{"compound": "Y3VO7", "space_group": "C2221", "method": "ML-hybrid DFT (HSE06)", "predicted energy band gap [eV]": 2.84}
{"compound": "strontium tin selenide (SrSn2Se4)", "space_group": "I222, No. 23", "method": "ML-r²SCAN+rVV10", "remark": "without LO-TO splitting", "highest-frequency Γ mode without LO–TO splitting [1/cm]": 235}
{"compound": "LiMgAg6", "space_group": "Fm-3m", "method": "ML-DFT (r2SCAN)", "remark": "without LO-TO splitting", "highest-frequency Γ mode without LO–TO splitting [1/cm]": 258}
{"compound": "Fm-3m platinum(100) on R-3m sodium yttrium sulfide (10-14), lattice match 3", "method": "ML-r²SCAN+rVV10", "remark": "this method failed a lab check", "interfacial work of separation [J/m²]": 1.86}
{"compound": "amorphous HfO2-SiO2-TiO2 (molar ratio 54:25:21)", "method": "ML-r²SCAN with HSE06's shift", "remark": "a learned potential made the glass; this method failed a lab check", "predicted optical band gap (Tauc) [eV]": 4.39}
{"compound": "ScPdZn intermetallic", "space_group": "Cmcm, No. 63", "system": "neutral Pd vacancy defect, palladium chemical potential at its upper limit", "method": "ML-DFT (r2SCAN)", "formation enthalpy [eV]": 2.44}
{"compound": "indium molybdenum tungsten nitride (In4Mo3WN12)", "space_group": "R3c, No. 161", "method": "ML-DFT (r2SCAN)", "high-frequency dielectric constant ε∞": 9.7}
{"compound": "gallium indium telluride (GaInTe3)", "space_group": "R3m, No. 160", "system": "(11-20) slab", "method": "an ML model of the study of adsorption in HSE06+D4 (starting from r²SCAN's structures)", "adsorption energy ΔE_H calculated with HSE06+D4 [eV]": 0.36}